Estimates, from a fitted model

# ML-estimated direct band gap [electron volts]; ML-estimated highest phonon frequency [cm⁻¹]; ML-estimated Debye temperature Θ_D [K]; ML-estimated isotropic shear modulus [GPa]; ML-estimated band gap [eV]
Sb<sub>2</sub>TeSBr<sub>2</sub>, 1.64 275 150 10.9 1.69
AgSe, 0.92 201 152 11.2 0.82
SiC<sub>0.9</sub>Ga<sub>0.1</sub> [R3m, #160], 3.47 888 986 161 2.45
Al<sub>4</sub>GeC<sub>4</sub>, 2.87 858 722 105 2.25
S<sub>9</sub>H<sub>4</sub>N<sub>2</sub>SeTe, 2.60 1834 208 7.8 2.28
Ag<sub>3</sub>NbS<sub>4</sub>, 2.91 415 182 12.0 2.44
ZnErNaTe<sub>3</sub>, 1.72 188 169 15.0 1.61
Mn2W2O7, 2.10 809 387 59 2.19
Sb<sub>0.85</sub>Cs<sub>0.15</sub>TeBr [Pnma, #62], 1.43 197 137 9.5 1.45
Zr2S0.94Se0.06N2, 2.60 628 504 83 2.82
Rb2AgBiI1.81Br4.19, 2.45 175 131 8.1 2.13
Nb<sub>4</sub>K<sub>2</sub>O<sub>11</sub> [R-3c, #167], 3.98 957 410 48.5 3.54
TlDyO2, 2.94 472 248 38.2 2.63
PdHg<sub>3</sub>Cs<sub>2</sub>Se<sub>6</sub>, 1.55 252 122 9.3 1.47
Ag<sub>3</sub>TaSe<sub>4</sub>, 2.59 261 141 9.8 2.26
Ta<sub>0.5</sub>Hf<sub>0.63</sub>N<sub>0.5</sub>O<sub>1.37</sub>, 2.32 776 434 118 1.92
In<sub>6</sub>PbSe<sub>10</sub>, 1.82 225 178 15.4 1.58
AgEuSrSe<sub>3</sub>, 1.40 181 196 22.8 1.53
LaSeI, 2.92 185 173 16.8 2.93
Sr<sub>0.5</sub>Ti<sub>0.99</sub>Mn<sub>0.01</sub>Pb<sub>0.5</sub>O<sub>3</sub>, 3.51 760 407 75 3.23
Al<sub>0.38</sub>In<sub>0.62</sub>P, 2.50 425 356 38.2 2.24
Cu<sub>1.824</sub>Ni<sub>0.096</sub>O<sub>0.96</sub>N<sub>0.12</sub>, 1.64 742 236 19.5 2.20
GeS<sub>0.22</sub>Se<sub>0.78</sub>, 1.27 279 228 20.5 1.25
Cu<sub>3</sub>AsS<sub>3</sub>, 1.71 378 214 14.5 1.81
Rb2AgSbBr6, 2.46 185 142 8.3 2.14
PtSi<sub>3</sub>Sb<sub>3</sub> [Cm, #8], 0.87 413 305 43.8 0.60
FeGa<sub>3</sub>As<sub>3</sub>, 0.82 308 311 40.9 0.79
ZnSb3Br11, 3.07 239 125 6.3 2.96
AgNbTl<sub>2</sub>Se<sub>4</sub>, 1.83 283 129 9.4 1.66
AuGeRbS<sub>3</sub>, 2.62 433 155 9.4 2.48
Ca3V4CoO14, 2.75 946 435 34.8 2.01
Cs<sub>2</sub>AgBiI<sub>5.2</sub>Br<sub>0.8</sub> [Fm-3m, #225], 2.03 153 120 8.1 1.94